Surrogate-model predictions

With ML-estimated r²SCAN+rVV10, we obtain for a film of α-Al(100) on hcp Os(10-11) an ideal work of separation (W_sep) of 5.1 J/m^2. With ML-estimated r²SCAN+rVV10, we obtain for a film of cubic TiRu(100) on orthorhombic W2C(101) an ideal work of separation (W_sep) of 5.6 J/m^2. With ML-estimated r²SCAN+rVV10, we obtain for a film of rhombohedral As(0001) on hexagonal ScB2(0001) an ideal work of separation (W_sep) of 1.8 J/m^2. With ML-estimated r²SCAN+rVV10, we obtain for R-3m PtTe(0001) on Im-3m K(110) an ideal work of separation (W_sep) of 1 J/m^2. Calculations on R-3m Y2C(10-14) on Pm-3m AuZn(110) with ML-estimated r²SCAN+rVV10 yield an ideal work of separation (W_sep) of 2.5 J/m^2. With ML-estimated r²SCAN+rVV10, we obtain for a film of cubic Co2MnSi(110) on cubic Ca(110) an ideal work of separation (W_sep) of 2.3 J/m^2. Calculations on a film of rhombohedral AgInO2(01-12) on rock-salt LiF(100) with ML-estimated r²SCAN+rVV10 yield an ideal work of separation (W_sep) of 0.5 J/m^2. Calculations on a film of tetragonal HfSiS(001) on orthorhombic perovskite SrRuO3(010) with ML-estimated r²SCAN+rVV10 yield an ideal work of separation (W_sep) of 0.7 J/m^2. Calculations on a film of cubic CaSe(100) on trigonal CaMg2N2(0001) with ML-estimated r²SCAN+rVV10 yield an ideal work of separation (W_sep) of 0.6 J/m^2. With ML-estimated r²SCAN+rVV10, we obtain for Cu(111) on Ti-ended Ti3AlC2(0001) (312 MAX structure) (remark: this method has passed no lab check, and failed one on pairs that react) a separation work of 4.1 J/m^2. Calculations on a film of hcp Lu(10-11) on tetragonal TaP(001) with ML-estimated r²SCAN+rVV10 yield an ideal work of separation (W_sep) of 4.5 J/m^2. With ML-estimated r²SCAN+rVV10, we obtain for a film of antifluorite Ir2P(111) on cubic Ir(111) an ideal work of separation (W_sep) of 4.2 J/m^2. With ML-estimated r²SCAN+rVV10, we obtain for Pm-3m YAg(110) on F-43m ZnTe(100) (remark: this method failed a lab check: work of separation) an ideal work of separation (W_sep) of 1.5 J/m^2. Calculations on Pm-3m ZrRu(111) on Fm-3m MgO(100) with ML-estimated r²SCAN+rVV10 (remark: this method failed a lab check: work of separation) yield an ideal work of separation (W_sep) of 1.1 J/m^2. Calculations on P63/mmc MnAs(10-10) on Pm-3m TiIr3(100) with ML-estimated r²SCAN+rVV10 yield an ideal work of separation (W_sep) of 3.4 J/m^2. Calculations on a film of cubic TiRu(110) on rhombohedral NaScO2(10-14) with ML-estimated r²SCAN+rVV10 (remark: this method failed a lab check: work of separation) yield an ideal work of separation (W_sep) of 1.4 J/m^2. With ML-estimated r²SCAN+rVV10, we obtain for a film of hexagonal Ru7B3(11-20) on fcc Pb(111) an ideal work of separation (W_sep) of 2.7 J/m^2. Calculations on a film of rhombohedral Ni3S2(10-11) on orthorhombic SiSe2(110) with ML-estimated r²SCAN+rVV10 (remark: this method failed a lab check: work of separation) yield an ideal work of separation (W_sep) of 0.6 J/m^2. With ML-estimated r²SCAN+rVV10, we obtain for a film of cubic Rb2PtCl6(100) on tetragonal BaS3(001) an ideal work of separation (W_sep) of 0.2 J/m^2. With ML-estimated r²SCAN+rVV10, we obtain for a film of triclinic HfZrO4(101) [baddeleyite (-101)] on orthorhombic Ba2ZnAs2(010) an ideal work of separation (W_sep) of 0.8 J/m^2. Calculations on Im-3m Li(110) on Cmce CoGe2(110) with ML-estimated r²SCAN+rVV10 yield an ideal work of separation (W_sep) of 2.2 J/m^2. With ML-estimated r²SCAN+rVV10, we obtain for a film of MAX-phase Ti2AlN(0001) on cubic Ge(111) (remark: this method failed a lab check: work of separation) an ideal work of separation (W_sep) of 3.3 J/m^2. Calculations on a film of B20 PdGa(100) on tetragonal ZrSiSe(001) with ML-estimated r²SCAN+rVV10 yield an ideal work of separation (W_sep) of 0.9 J/m^2. With ML-estimated r²SCAN+rVV10, we obtain for a film of CsCl-type HoHg(100) on cubic SrSe(100) (remark: this method failed a lab check: work of separation) an ideal work of separation (W_sep) of 1 J/m^2.